Output of a DFT surrogate for real and hypothetical materials.

ML-r2SCAN with HSE06 band edges run on Pt2Si on AlN(000-1) (remark: this method failed a lab check) finished: barrier height ΦBn = 2.5 eV
ML-r2SCAN+rVV10 with HSE06 band edges run on barium hexafluoroantimonate [P-1, triclinic], O_{F} (remark: further charges may be stable) finished: charge-state transition level (0/+1) referenced to the VBM = 1.6 eV